Within ML-DFT-HSE06, SrTiF₆(111) surface [Fm3̄m] (from the bulk band edges) is found to have an EA of 3.6 eV. Ca₂SiS₄(001) surface [P2₁/m] (from the bulk band edges) was studied in ML-DFT-HSE06, where its EA equals 1.3 eV. Mn₂PbS₆(201̄) surface [C2/m] (from the bulk band edges) was studied in ML-DFT-HSE06, where its EA equals 5.4 eV. The (10-10) surface of Zr2N2Se [P-3m1] (from the bulk band edges) was studied in ML-DFT-r2SCAN, where its EA equals 4.9 eV. Zn₂FeTaO₆(001) surface [P2₁/m] (from the bulk band edges) was studied in ML-r2SCAN+U, where its EA equals 4.2 eV. CaSi₂O₅(101̄) surface [C2/c] (from the bulk band edges) was studied in ML-DFT-HSE06, where its EA equals 1.0 eV. pseudo-scheelite CsReO₄(001) surface (from the bulk band edges) was studied in ML-DFT-HSE06, where its EA equals 2.4 eV. Within ML-DFT-r2SCAN, Pr₆Zn₈Ag₄Sb₃As₃O₁₀(111̄) surface [P1̄] (from the bulk band edges) (remark: 4f levels left out) is found to have an EA of 3.1 eV. Within ML-DFT-r2SCAN, Cs₂Mo₄O₁₃(112̄0) surface [P6₃] (from the bulk band edges) is found to have an EA of 4.4 eV. Within ML-DFT-r2SCAN, the (102) surface of In2WN4 [I-4] (from the bulk band edges) is found to have an EA of 3.8 eV. Within ML-DFT-HSE06, NiRuSbO₆(100) surface [Cmmm] (from the bulk band edges) is found to have an EA of 6.2 eV. The (110) surface of Cr2VSe4 [C2/m] (from the bulk band edges) was studied in ML-r2SCAN+rVV10, where its EA equals 4.9 eV.